# Properties predicted by machine learning for known or invented materials (not simulated directly)

LaMg4Zn2N5 [P21/c], at T = 300 K | ML-r2SCAN meta-GGA | isotopically pure lattice thermal conductivity: 3.0 W/(m K)